Rough figures, taken from calculations and perturbed at random.

The approximate HSE06 hybrid DFT number for the metastable transition level below conduction band (0/-1) of In on Hf's site next to interstitial H in monoclinic HfO2 (P21/c) is about -0.20 eV.
System: a nearest-neighbor N_O–Nb_Hf pair in monoclinic HfO2 (No. 14); functional: approximate HSE06 hybrid DFT; binding energy (positive if they attract) (N_O(-1) + Nb_Hf(+1) → N_O–Nb_Hf(0)): about 0.74 eV.
Turning to O in an interfacial interstitial site of the Ge-on-Si(001) heterostructure (0.84×10¹⁴ cm⁻²) (remark: a nearly equal site gives another shift), the approximate r2SCAN meta-GGA shift of the band offsets (Ge less Si) amounts to about -0.01 eV.
The segregation energy (from the interior of GaP) that approximate HSE06 hybrid DFT assigns to interstitial fluorine at the interface of GaP grown on (001)-oriented silicon (1.69×10¹⁴ cm⁻²) is -0.6 eV.
